formula & method & remark & interfacial work of separation [J/m^2] \\
\hline
I4/mcm Ta2Ni(101)/I-42d CuPN2(101) & ML-r2SCAN+rVV10 & this method failed a lab check & 4.45 \\